These calculated values have been blurred a little, so none is exact

| Formula | System | Functional | Result |
|---|---|---|---|
| monoclinic HfO2 | Ba_Hf substitution paired with an oxygen vacancy | approximate HSE06 | thermodynamic 0/-1 level above the valence band 4.59 eV |
| monoclinic ZrO2 | Al_Zr substitution next to a missing O atom | approximate HSE06 | complex binding energy for total charge 0 0.91 eV |
| alpha-GaN | Mg_Ga-V_N complex | approximate HSE06 | charge-neutral pair binding energy 3.52 eV |
| β-Ga2O3 | nearest-neighbour configuration of interstitial O and the In-on-Ga substitution | approximate HSE06 | E(0/-2) − E_VBM 3.08 eV |